Values estimated by a neural network.

crystal  space group  functional  result
In3VTe4  P-43m  ML-r²SCAN  electronic permittivity by r2SCAN 10.9
Ti28PbN9O42  Pm  ML-HSE  electronic permittivity 5.86
GeTeS  P21/c  ML-r²SCAN and r²SCAN+rVV10  electronic permittivity 7.68
Ba3Rh3NbSi2O14  P321  ML-r²SCAN+U and HSE06  electronic permittivity 4.19
MgSiS3  Pnma  ML-r²SCAN  electronic permittivity 4.96
ReTeSCl4  I-4  ML-r²SCAN  electronic permittivity by r2SCAN 4.32
Ba2P7I  P21/m  ML-r²SCAN and r²SCAN+rVV10  electronic permittivity 6.41
RbYO2  R-3m  ML-r²SCAN  electronic permittivity by r2SCAN 3.44
Tl2MnBr3F  Immm  ML-HSE  electronic permittivity 4.23
Sr3SnTe4  Pnma  ML-r²SCAN and r²SCAN+rVV10  electronic permittivity 8.0
Ca2CdAsP  Cmc21  ML-HSE  electronic permittivity 8.5
Fe(SeO4)2  C2/m  ML-HSE  electronic permittivity 3.70